Properties predicted by machine learning for real and hypothetical materials (not simulated directly).

Within ML-r²SCAN, NpTaO5 (C2/c) is found to have a distance to the next conduction band of its spin of 0.06 eV.

Within ML-r²SCAN+U, Co₃SbVO₇ (I4mm) is found to have a distance to the next conduction band of its spin of 0.10 eV.

SnNbVO₆ (tin niobium vanadium oxide) (Pca2₁) was studied in ML-r²SCAN+U, where its distance to the next conduction band of its spin equals 0.02 eV.

Within ML-r²SCAN+U, MnPtReO₆ (manganese platinum rhenium oxide) (P4₂nm) is found to have a distance to the next conduction band of its spin of 0.03 eV.

Within ML-r²SCAN+U, CsKUH6 (P-31c) is found to have a distance to the next conduction band of its spin of 0.02 eV.

Within ML-r²SCAN+U, V₃O₁₃P₃ (P2₁/m) is found to have a distance to the next conduction band of its spin of 0.01 eV.

Within ML-r²SCAN+U, Mo₂Sr₃Si₃O₁₂ (Ia3̄d) is found to have a distance to the next conduction band of its spin of 0.25 eV.

Ca₂NiBiF₁₁ (calcium nickel bismuth fluoride) (P1̄) was studied in ML-r²SCAN+U, where its distance to the next conduction band of its spin equals 0.57 eV.

Sr₂NpTaO₆ (strontium neptunium tantalum oxide) (C2/m) was studied in ML-r²SCAN, where its distance to the next conduction band of its spin equals 0.22 eV.

NaLaCoWO6 (P21) was studied in ML-r²SCAN+U, where its distance to the next conduction band of its spin equals 0.01 eV.

V3SI3Br4 (Cm) was studied in ML-r²SCAN+U, where its distance to the next conduction band of its spin equals 0.04 eV.

MnSrO₃F (P4₂/m) was studied in ML-r²SCAN+U, where its distance to the next conduction band of its spin equals 0.01 eV.

CuPb₃CoO₆ (copper lead cobalt oxide) (R3̄c) was studied in ML-r²SCAN, where its distance to the next conduction band of its spin equals 0.01 eV.

Within ML-r²SCAN+rVV10, Np₂OF₈ (P1̄) is found to have a distance to the next conduction band of its spin of 0.04 eV.

Pb2CeWO6 (C2/m) was studied in ML-r²SCAN+U, where its distance to the next conduction band of its spin equals 0.11 eV.

Within ML-r²SCAN+rVV10, Rb₂Pu₂ZrS₆ (rubidium plutonium zirconium sulfide) (C2/m) is found to have a distance to the next conduction band of its spin of 0.02 eV.

Within ML-r²SCAN+U, Zr₂VO₅ (zirconium vanadium oxide) (Cc) is found to have a distance to the next conduction band of its spin of 0.04 eV.

Within ML-r²SCAN+U, LiCr(PO4)F (P-1) is found to have a distance to the next conduction band of its spin of 0.13 eV.

TlRuCl₅ (thallium ruthenium chloride) (C2/c) was studied in ML-r²SCAN+rVV10, where its distance to the next conduction band of its spin equals 0.01 eV.

Within ML-r²SCAN, NiAg₂GeS₄ (P1) is found to have a distance to the next conduction band of its spin of 0.09 eV.

Within ML-r²SCAN+U+rVV10, Mn₅SnBr₁₂ (manganese tin bromide) (C2/m) is found to have a distance to the next conduction band of its spin of 0.10 eV.

MoBr₂F₂ (Cmce) was studied in ML-r²SCAN+U, where its distance to the next conduction band of its spin equals 0.03 eV.

Within ML-r²SCAN+U, GaMnLaSrO₆ (Cm) is found to have a distance to the next conduction band of its spin of 0.47 eV.

Within ML-r²SCAN+rVV10, CsAuUSe₃ (cesium gold uranium selenide) (Cmcm) is found to have a distance to the next conduction band of its spin of 0.04 eV.

K₂CsRuF₆ (potassium cesium ruthenium fluoride) (C2/m) was studied in ML-r²SCAN+rVV10, where its distance to the next conduction band of its spin equals 1.62 eV.

C₄H₁₂Cl₄FeRu (Pma2) was studied in ML-r²SCAN+rVV10, where its distance to the next conduction band of its spin equals 0.01 eV.

Within ML-r²SCAN+U, Ca3VFe2O8 (Amm2) is found to have a distance to the next conduction band of its spin of 0.11 eV.

NiScB₃O₇ (Aem2) was studied in ML-r²SCAN+U, where its distance to the next conduction band of its spin equals 0.05 eV.

Mo₆V₂P₉O₃₈ (P1̄) was studied in ML-r²SCAN+U, where its distance to the next conduction band of its spin equals 0.03 eV.

Al2Fe2Te3Se3O24 (C222) was studied in ML-r²SCAN+U, where its distance to the next conduction band of its spin equals 0.04 eV.

Within ML-r²SCAN, Ba₂RuO₄ (barium ruthenium oxide) (P4₁22) is found to have a distance to the next conduction band of its spin of 0.00 eV.

C₆H₁₃S₂Fe₂BrO₁₁ (Cc) was studied in ML-r²SCAN+U+rVV10, where its distance to the next conduction band of its spin equals 0.01 eV.